Estimates for ideal, clean interfaces

surrogate r2SCAN+rVV10 gives Ni$_3$C(11-23) on Al(100) a work of separation per unit area of 3.85 J/m^2.
surrogate r2SCAN+rVV10 predicts that Cu$_3$Sn(001) on SrBi$_2$Ta$_2$O$_9$(100) (remark: this method failed a lab check: work of separation) has a work of separation per unit area of 0.82 J/m^2.
surrogate r2SCAN+rVV10 gives AgCl(100) on NaMgF$_3$(010) a work of separation per unit area of 0.68 J/m^2.
surrogate r2SCAN+rVV10 predicts that PaAs(100) on ZnTe(100) (remark: this method failed a lab check: work of separation) has a work of separation per unit area of 0.77 J/m^2.
surrogate r2SCAN+rVV10 predicts that P42/mnm CoGa3(100) on Im-3m W(100) has a work of separation per unit area of 4.46 J/m^2.
surrogate r2SCAN+rVV10 predicts that rock salt-structured NaCl(110) with a Co(0001) overlayer (remark: this method failed a lab check: a work of adhesion's change between two substrates) has an interface separation energy of 0.62 J/m^2.
surrogate r2SCAN+rVV10 gives ZrC(100) on SrMg(100) a work of separation per unit area of 1.59 J/m^2.
surrogate r2SCAN+rVV10 gives Cu(111) on LuIr$_2$(100) a work of separation per unit area of 3.53 J/m^2.
surrogate r2SCAN+rVV10 predicts that Ti-ended orthorhombic perovskite-structured CaTiO$_3$(010) with an Al(111) overlayer (remark: this method failed a lab check: a work of adhesion's change between two substrates) has an interface separation energy of 1.46 J/m^2.
surrogate r2SCAN+rVV10 predicts that NdAlO$_3$(11-20) on CdF$_2$(110) has a work of separation per unit area of 1.75 J/m^2.
surrogate r2SCAN+rVV10 gives V$_3$B$_2$(201) on RbSmO$_2$(10-11) (remark: this method failed a lab check: work of separation) a work of separation per unit area of 1.24 J/m^2.
surrogate r2SCAN+rVV10 predicts that NdPt$_2$(110) on LaMg(110) has a work of separation per unit area of 2.77 J/m^2.
surrogate r2SCAN+rVV10 gives MoP(10-11) on Ti$_5$Te$_4$(110) a work of separation per unit area of 1.75 J/m^2.
surrogate r2SCAN+rVV10 predicts that MgBr$_2$(0001) on MgSe(100) has a work of separation per unit area of 0.19 J/m^2.
surrogate r2SCAN+rVV10 gives Ni$_3$Si(110) on AgCuS(010) (remark: this method failed a lab check: work of separation) a work of separation per unit area of 2.67 J/m^2.
surrogate r2SCAN+rVV10 predicts that Rh(111) on TlAgTe(001) (remark: this method failed a lab check: work of separation) has a work of separation per unit area of 2.08 J/m^2.